Neural-network predictions for materials that may not exist

La₄Al₁₆B₃C (P4̄m2, No. 115); ML-r²SCAN; room-temperature resistivity: 27.7 μΩ·cm
Sc₂Ir₃Al (P3̄m1, No. 164); ML-r²SCAN; room-temperature resistivity: 8.4 μΩ·cm
Zr₂Cu₃S₂N₂O (P4mm, No. 99); ML-PBEsol; room-temperature resistivity: 53 μΩ·cm
CaPtAl (Pnma, No. 62); ML-r²SCAN; room-temperature resistivity: 19.5 μΩ·cm
YSb (P2₁3, No. 198); ML-PBEsol + spin-orbit coupling; room-temperature resistivity: 43.7 μΩ·cm
Sr4NdRu4As2P2O6 (I4/mmm); ML-PBEsol; room-temperature resistivity: 29.5 μΩ·cm
CoRhSb₂ (Pnnm, No. 58); ML-r²SCAN; room-temperature resistivity: 25.6 μΩ·cm
IrGa₂ (Fddd, No. 70); ML-r²SCAN; room-temperature resistivity: 42.0 μΩ·cm
NbTi₂N₂ (R3̄m, No. 166); ML-r²SCAN; room-temperature resistivity: 28.7 μΩ·cm
Ti₂PbC (R3̄m, No. 166); ML-r²SCAN; room-temperature resistivity: 18.3 μΩ·cm
AgNiS₄ (Fmmm, No. 69); ML-r²SCAN; room-temperature resistivity: 59 μΩ·cm
Mn₂FeCoSi₁₂Mo₂ (P6̄m2, No. 187); ML-r²SCAN; room-temperature resistivity: 55 μΩ·cm